Estimated by a model fitted to DFT

α-Co2Si(101)/tetragonal MnAl(001) interface
functional: ML-estimated r2SCAN+rVV10
work of separation: 4.38 J/m^2

I4/mcm W2B(211) on F-43m NiMnSb(111)
functional: ML-estimated r2SCAN+rVV10
work of separation: 3.87 J/m^2